Surrogate-model predictions

Calculations on Be on the Al site complexed with La on the Al site (Be_Al–La_Al) in α-alumina with ML-predicted HSE06 yield a complex binding energy (positive = bound) for (Be_Al-La_Al)•• from Be_Al• + La_Al• of 1.05 eV.
With surrogate HSE06, we obtain for Cu on the Ga site complexed with Sb on the Ga site (Cu_Ga–Sb_Ga) in zinc-blende gallium arsenide a complex binding energy (positive = bound) for (Cu_Ga-Sb_Ga)• from Cu_Ga′ + Sb_Ga•• of 0.68 eV.
With estimated HSE06, we obtain for W on the Hf site complexed with an interstitial K atom (W_Hf–K_i) in zircon-type hafnium silicate a complex binding energy (positive = bound) for (W_Hf-K_i)′′ from W_Hf′ + K_i′ of 2.12 eV.
With estimated HSE06, we obtain for Cu on the Y site complexed with an interstitial N atom (Cu_Y–N_i) in cubic yttrium oxide a complex binding energy (positive = bound) for (Cu_Y-N_i)•• from Cu_Y× + N_i•• of 1.99 eV.
Calculations on Sc on the Ti site complexed with Se on the O site (Sc_Ti–Se_O) in anatase titanium dioxide [I41/amd] with ML-HSE06 yield a complex binding energy (positive = bound) for Fermi level at the host's own trapped hole's level of 0.47 eV.
Calculations on Hf on the Ga site complexed with Mo on the Ga site (Hf_Ga–Mo_Ga) in beta-gallium oxide [C2/m] with ML-estimated HSE06 yield a complex binding energy (positive = bound) for (Hf_Ga-Mo_Ga)••• from Hf_Ga• + Mo_Ga•• of -0.69 eV.
Calculations on Be on the Ga site complexed with Ta on the Ga site (Be_Ga–Ta_Ga) in wurtzite gallium nitride with ML-HSE06 yield a complex binding energy (positive = bound) for (Be_Ga-Ta_Ga)× from Be_Ga′ + Ta_Ga• of 0.66 eV.
With surrogate HSE06, we obtain for B on the In site complexed with Se on the P site (B_In–Se_P) in zinc-blende indium phosphide [F-43m] a complex binding energy (positive = bound) for neutral defects of 0 eV.